1. In(SeO3)(OH) (space group P-1), F incorporated on the O sublattice: ML-r2SCAN with HSE06 band edges (remark: further charges may be stable) transition level above valence band (+1/0) 3.30 eV